Estimates, from a fitted model

ML-estimated direct gap E_g^d [eV]
CuF4H8N2: 4.0
In1.8O3Y0.2: 3.7
MnS3: 1.9
Cl4GaLi: 6.5
Co2O4Zr: 2.7
Bi2S4Sr: 1.7
Mg4Ni5Te3O15: 3.6
GaP0.9Bi0.1: 1.7
AlP0.95Bi0.05: 2.2
Al0.8Ga1.2O3: 6.3
CuO8SbW2: 1.7
SnSe0.2O0.8 (Pnma, orthorhombic): 1.8
MnAg3I5: 2.6
F2Te: 3.6
Cu2O7SiY2: 2.7
Ga3IrSi3: 1.0
Sn0.9Sb0.1S2: 2.4
AlO3Sb: 4.5
BaCuPrSe3: 2.1
BiSeCl: 1.7
Cl6EuRb3: 2.8
CuIn2Te4: 0.9
Ba2MnO7W: 2.6
MgS3: 2.9
GaGe0.9Bi0.1: 0.70
Rb5SnSb3: 0.9
B0.98Ga0.02: 1.9
NiSi3Sb3: 0.75
Pd0.8Rh0.2S3: 1.5
Eu2GaMo2N7: 1.5
Zn0.18Cd0.82O: 2.2
Cd3Cl2O2 (I2_13, cubic): 3.5